These calculated values have been blurred a little, so none is exact

monoclinic HfO2, Ba on Hf's site next to Nb on Hf's site by approximate HSE06 (remark: the host may rearrange around Ba_Hf–Nb_Hf(+1); the host may rearrange around Ba_Hf(0)) -> binding energy (positive if they attract) (Ba_Hf(0) + Nb_Hf(+1) → Ba_Hf–Nb_Hf(+1)) 0.57 eV